These calculated values have been blurred a little, so none is exact

According to approximate r2SCAN meta-GGA, interstitial iron diffusion in carbon (C) (Fd-3m) (diamond-cubic, charge state 0, unpaired electrons: 2) has a migration barrier (in all three dimensions) of 1.31 eV.
According to approximate HSE06 hybrid DFT, substitutional zirconium on the yttrium site adjacent to substitutional zirconium on the yttrium site in C-type yttrium sesquioxide has a binding energy (positive if they attract) (Zr_Y(+1) + Zr_Y(+1) → Zr_Y–Zr_Y(+2)) of -0.33 eV.
At the approximate HSE06 hybrid DFT level, C on B's site next to C on N's site in h-BN (P63/mmc) shows a binding energy (positive if they attract) (C_B(0) + C_N(-1) → C_B–C_N(-1)) of 0.79 eV.
According to approximate r2SCAN meta-GGA, interstitial calcium diffusion in carborundum (SiC) (P63mc) (4H, charge state +2) has a migration barrier (within the (0 0 1) plane) of 2.99 eV.
According to approximate HSE06 hybrid DFT, substitutional magnesium on the gallium site adjacent to substitutional manganese on the gallium site in wurtzite gallium mononitride (P63mc) has a binding energy (positive if they attract) (between neutral defects) of 1.16 eV.
According to approximate HSE06 hybrid DFT, substitutional cadmium on the gallium site adjacent to substitutional sulfur on the phosphorus site in zinc-blende gallium monophosphide has a binding energy (positive if they attract) (Fermi level at the conduction band's bottom) of 0.7 eV.
At the approximate HSE06 hybrid DFT level, substitutional calcium on the lanthanum site adjacent to the oxygen vacancy in rhombohedral lanthanum aluminium oxide (R-3c) shows a transition level above valence band (+1/0) of 4.31 eV.
According to approximate HSE06 hybrid DFT, Hf on La's site next to a vacancy of O in hexagonal La2O3 (P-3m1) has a transition level above valence band (-2/-3) of 5.05 eV.
According to approximate HSE06 hybrid DFT, Al on Ga's site next to interstitial Ga in β-Ga2O3 (C2/m) has a binding energy (positive if they attract) (Al_Ga(0) + Ga_i(+3) → Al_Ga–Ga_i(+3)) of -0.06 eV.
At the approximate HSE06 hybrid DFT level, Al on Si's site next to Ga on Si's site in diamond cubic Si (Fd-3m) shows a transition level above valence band (-1/-2) of 1.45 eV.
At the approximate HSE06 hybrid DFT level, substitutional nitrogen on the oxygen site adjacent to substitutional niobium on the tin site in cassiterite (tin(IV) oxide) shows a binding energy (positive if they attract) (N_O(-1) + Nb_Sn(+1) → N_O–Nb_Sn(0)) of 1.18 eV.
According to approximate HSE06 hybrid DFT, interstitial nickel diffusion in aluminum(III) oxide (Al2O3) (R-3c) (corundum, charge state 0) has a migration barrier (in all three dimensions) of 1.53 eV.
According to approximate r2SCAN meta-GGA, interstitial fluorine diffusion in tungsten(IV) selenide (WSe2) (P63/mmc) (bulk 2H, charge state -1) (remark: r2SCAN's barrier changed by -0.10 eV from the smaller supercell to the larger, so it may not be converged in the cell's size) has a migration barrier (within the (0 0 1) plane) of 1.69 eV.
According to approximate HSE06 hybrid DFT, substitutional fluorine on the oxygen site adjacent to substitutional lanthanum on the hafnium site in hafnium(IV) silicate (HfSiO4) (I41/amd) has a binding energy (positive if they attract) (F_O(+1) + La_Hf(-1) → F_O–La_Hf(0)) of 1.04 eV.
At the approximate HSE06 hybrid DFT level, substitutional nitrogen on the oxygen site adjacent to a hydrogen interstitial in C-type scandium sesquioxide shows a binding energy (positive if they attract) (N_O(+2) + H_i(+1) → N_O–H_i(+3)) of -0.86 eV.
At the approximate HSE06 hybrid DFT level, substitutional calcium on the hafnium site adjacent to substitutional titanium on the hafnium site in monoclinic hafnium(IV) oxide (remark: the host may rearrange around Ca_Hf–Ti_Hf(+1); the host may rearrange around Ca_Hf–Ti_Hf(0)) shows a transition level above valence band (+1/0) of 0.72 eV.
According to approximate r2SCAN meta-GGA, interstitial chlorine diffusion in red copper oxide (Cu2O) (Pn-3m) (cuprite, charge state -1) (remark: The lowest form's or the saddle's largest moves, in the smaller cell and then in HSE06, add up to over 0.8 Å, so HSE06's value is less sure) has a migration barrier (in all three dimensions) of 0.1 eV.
At the approximate HSE06 hybrid DFT level, substitutional carbon on the oxygen site adjacent to the oxygen vacancy in low quartz (silicon(IV) oxide) (remark: C_O–v_O(+2) has rearranged away from the named sites; the host may rearrange around C_O–v_O(+2); a lower state of C_O–v_O(+2) may be missing; C_O–v_O(+2) may not be converged; C_O–v_O(+1) has rearranged away from the named sites) shows a transition level below conduction band (+2/+1) of 6.42 eV.
According to approximate HSE06 hybrid DFT, substitutional cadmium on the indium site adjacent to the indium vacancy in zinc-blende indium monophosphide (remark: Cd_In–v_In can rearrange into a lower defect; v_In can rearrange into a lower defect) has a binding energy (positive if they attract) (Cd_In(-1) + v_In(-2) → Cd_In–v_In(-3)) of -0.7 eV.
According to approximate HSE06 hybrid DFT, substitutional carbon on the arsenic site adjacent to a hydrogen interstitial in cubic boron monoarsenide has a binding energy (positive if they attract) (Fermi level at the valence band's top) of 2 eV.
According to approximate HSE06 hybrid DFT, a gallium-on-zinc antisite adjacent to the indium vacancy in indium gallium zinc oxide (InGaZnO4) (P2/m) (alloy in an ordered configuration) (remark: Ga_Zn–v_In(+2) can rearrange into a lower defect; the host may rearrange around Ga_Zn–v_In(+2); a lower state of Ga_Zn–v_In(+2) may be missing; Ga_Zn–v_In can rearrange into a lower defect; the host may rearrange around v_In(0)) has a binding energy (positive if they attract) (Fermi level at the valence band's top) of 0.59 eV.
According to approximate HSE06 hybrid DFT, substitutional fluorine on the oxygen site adjacent to substitutional gallium on the hafnium site in hafnium zirconate (HfZrO4) (Pc) (alloy in an ordered configuration) has a binding energy (positive if they attract) (between neutral defects) of 5.22 eV.
According to approximate HSE06 hybrid DFT, substitutional oxygen on the arsenic site adjacent to substitutional tin on the gallium site in zinc-blende gallium monoarsenide (F-43m) (remark: the host may rearrange around O_As(-1)) has a binding energy (positive if they attract) (O_As(-1) + Sn_Ga(+1) → O_As–Sn_Ga(0)) of 0.88 eV.
According to approximate HSE06 hybrid DFT, a calcium–fluorine divacancy in α-calcium difluoride (remark: the host may rearrange around v_Ca–v_F(+1); the host may rearrange around v_Ca(0)) has a binding energy (positive if they attract) (v_Ca(0) + v_F(+1) → v_Ca–v_F(+1)) of 0.83 eV.